Machine-learning estimates, not calculations

{"compound": "zinc-blende GaP", "system": "zinc in place of one gallium atom beside silver on the gallium site", "method": "ML-estimated HSE06", "remark": "shallow levels aren't counted", "E_C − ε(-2/-3) [eV]": 0.93}